| Compound | Space group | Method | C44 [GPa] |
|---|---|---|---|
| YAg₆Si₂ | P4/mmm, no. 123 | ML-DFT (r2SCAN) | 52.4 |
| CaNiInGa₂ | R3m, no. 160 | ML-DFT (r2SCAN) | 33.4 |
| La₂YTa₁₂Mn₆Ge₁₈ | P4mm, no. 99 | ML-DFT (r2SCAN) | 84.9 |
| Mg₂FePd₃W₆ | P3̄m1, no. 164 | ML-DFT (r2SCAN) | 67.1 |